Estimated by a model fitted to DFT

When Fm-3m Pt(111) on P-421c Pd4S(110) is calculated with surrogate r²SCAN+rVV10, the W_sep is 3.47 J/m².

When Li-terminated lithium aluminate (101) (γ-LiAlO2 structure) with a calcium(001) overlayer is calculated with surrogate r²SCAN+rVV10 (remark: this method failed a lab check: a work of adhesion's change between two substrates), the W_sep is 0.71 J/m².